Estimates, from a fitted model

For each compound: ML-estimated average atomic volume [Å³]; ML-estimated bulk modulus [GPa]; ML-estimated room-temperature thermal conductivity [W m⁻¹ K⁻¹]; ML-estimated shear modulus [GPa]; ML-estimated maximum zone-centre phonon frequency [cm⁻¹]
Nd2.82Ce0.18SiS6Cl is 23.0 60 0.92 28.6 551
KMoO6P is 14.28 43.1 2.37 26.4 1229
CCaCs4F4O3 is 21.1 30.7 0.57 12.5 1153
CrNiPt2 is 13.59 216 28.0 102 236
Cl5DyRb2 is 32.0 16.5 0.86 8.3 271
CeH3I3S6 is 25.7 13.1 1.11 6.5 1854
B3LiO7Si is 9.32 95 5.2 66 1379
tetragonal B3Si6Zn4 [No. 139] is 14.12 102 29.9 60 634